However they are worded, all statements below give machine-learned estimates of the named method's results, not calculations or measurements. Some random noise has been added.

We report the ML-predicted r2SCAN relaxed film-substrate work of separation for the Au(001)/Al-ended 211 MAX-type Nb2AlC(0001) stack with 1.3e15 atoms/cm² of H between the layers (remark: not checked against measurements) as about 0.8 J/m2.
[ML-predicted HSE06] The pair binding energy for SiGe (F-43m) with one Na atom in place of a host Ge atom sitting right next to an extra Ru atom between lattice sites (remark: all defects neutral) is 2.8 eV.
Method: ML-predicted HSE06; property: pair binding energy (neutral charge states, negative if unbound); structure: the Li interstitial and vanadium substituting for Ga in adjacent positions in the zinc-blende GaSb lattice; value: about 0.51 eV.
Going by ML-predicted HSE06, the neutral-state binding energy for one Nb atom in an interstitial position paired with one Hf atom in an interstitial position at nearest-neighbour distance in SiGe, ordered as zinc blende (the real alloy is random) should be about 1.53 eV.
Based on ML-predicted r2SCAN, the segregation energy for Ag at an interstitial site placed at the Hf4CuSi4 (relaxed from COD 7213544)-on-SiGe(110) interface (remark: an idealized interface) is estimated at -2.1 eV.
At the ML-predicted HSE06 level, the defect-pair binding energy for a defect pair in SiGe, ordered as zinc blende (the real alloy is random) with the La_Si substitutional defect next to one Zr atom in place of a host Si atom (remark: all defects neutral) is about 1.55 eV.
For the nearest-neighbour pair of the Be_In substitutional defect and Be at a site normally held by In in InP, the ML-predicted HSE06 association energy (energy released on pairing, with all species neutral) is 0.1 eV.
The best-site segregation energy (interface minus semiconductor interior) obtained with ML-predicted r2SCAN for the Pt interstitial at the plane of contact between Mo and Ge(111) (remark: an idealized interface) is about -2.9 eV.
Using ML-predicted HSE06, we find that the defect binding energy (pair and separate parts all uncharged, positive means bound) for the nearest-neighbour configuration of Re substituting for Al and substitutional P on the Al site in α-Al2O3 is 2.9 eV.
Method: ML-predicted HSE06; property: interstitial trapping energy; structure: a monovacancy with two Si substituted in its first shell in germanium after capturing one vanadium atom in an interstitial position (remark: all defects neutral); value: 3.4 eV.
Using ML-predicted HSE06, we find that the binding energy (drop in energy from two distant neutral defects to one neutral pair) for germanium with the Sr_Ge substitutional defect sitting right next to Pt at a site normally held by Ge is 1.39 eV.
For an extra Ag atom between lattice sites at the junction of ScCu (relaxed from COD 1523972) and Si(001) (remark: an idealized interface), the ML-predicted r2SCAN solute segregation energy (energy with the dopant at its preferred interface site less that with it in the semiconductor) is -2.1 eV.
For reference, the ML-predicted HSE06 binding energy (neutral pair relative to its separate neutral parts, positive if bound) for the nearest-neighbour pair of the V_Ce defect and Zr occupying one Ce site in CeO2 (Fm-3m) is 1.70 eV.
For the incremental interstitial binding energy of the complex formed when an extra N atom between lattice sites joins the vacancy-centred TeV cluster in Ge (remark: all defects neutral), ML-predicted HSE06 yields about 2.50 eV.
The entry for an interstitial N atom and substitutional H on the As site in adjacent positions in the zinc-blende GaAs lattice records the ML-predicted HSE06 complex binding energy (sum of the two neutral formation energies minus that of the neutral pair) as 3.53 eV.
For the neutral-pair binding energy of Ni on the Si sublattice in the first coordination shell of a single Ti interstitial in silicon, ML-predicted HSE06 yields about 2.6 eV.
The predicted relaxed adhesion energy (work per area to split the interface, minimized over which surface keeps the impurity) for Pb(001) on anti-rutile-type Ti2N(111) with 1.62 ML of Mg between them (remark: this method has passed no lab check, and failed one on pairs that react), using ML-predicted r2SCAN+rVV10, is 1.3 J/m2.
The value we adopt for the ML-predicted r2SCAN impurity-modified work of separation of Co(0001) on Ta2O5(100) (B-type pentoxide structure) with 2.5 atoms of B per square nanometre where the two meet (remark: not checked against measurements) is about 1.34 J/m2.
